The numbers that follow are not calculations or measurements: all are machine-learned estimates of what the specified method would give. Some random noise has been added.

In the case of the (Al$_{\mathrm{Si}}$ + Zn$_{\mathrm{i}}$) complex in zircon-type HfSiO$_{4}$, the E$_{bind}$ for neutral defects (> 0 is attractive) from estimated HSE06 is about 6.50 eV.
The value we adopt for the estimated r2SCAN+rVV10 relaxed work of separation (impurity left on the energetically preferred surface) of Au(111) in contact with Ta<sub>3</sub>N<sub>5</sub>(011) across an interface containing an amount of F equivalent to 0.93 ML (remark: this method failed its lab check) is about 0.8 J/m².
For the interface between Bi(0001) and Ti-terminated Ti<sub>2</sub>AlN(0001) containing a sheet density of 9.0e14 S atoms per cm² (remark: not checked against measurements), estimated r2SCAN gives the relaxed work of separation (impurity left on the energetically preferred surface) as about 0.1 J/m².
The pairing energy for neutral pair from neutral constituents (isolated defects minus complex) for Sn on N's site next to interstitial Cl in Si2N2O (Cmc21), according to estimated HSE06, is about 2.9 eV.
Estimated r2SCAN puts the bulk-to-interface transfer energy (dopant energy at the best interface site minus that in the semiconductor) for one Bi atom in place of a host Si atom at the interface of HfSn on Si(100) (remark: an idealized interface) at -1.34 eV.
For the defect in diamond-cubic germanium (No. 227) made by adding the C_i defect to a vacant site bordered by one S in substitutional positions (remark: all defects neutral), the interstitial-to-cluster binding energy at the estimated HSE06 level of theory is about 3.5 eV.
We report the estimated r2SCAN segregation energy (dopant energy at the best interface site minus that inside the semiconductor) for the Ti interstitial at the plane of contact between Mo (bcc) and Si(110) (remark: an idealized interface) as about -2.28 eV.
For a system consisting of a nearest-neighbor $\mathrm{Na_{Si}}$–$\mathrm{Pd_{Ge}}$ pair in zinc-blende SiGe (ordered mixed crystal), the estimated HSE06 complex binding energy for neutral pair from neutral constituents (energy cost of separating the pair) is 1.6 eV.
We report the estimated HSE06 E_b (isolated defects minus complex) for neutral pair from neutral constituents for the Ge–O complex (Ge_Hf–O_i) in zircon-type HfO4Si as 0.7 eV.
The estimated HSE06 prediction for the interstitial trapping energy (energy before capture minus energy after, neutral charge states throughout) of the Sn2V complex in Ge with a single Ag interstitial attached is 2.6 eV.
Estimated HSE06 puts the interstitial binding energy (relative to the existing neutral cluster and a distant neutral interstitial, positive if bound) for Co at an interstitial site added to a complex of one vacancy and three Al on adjoining lattice sites in diamond-cubic Ge at 2.3 eV.
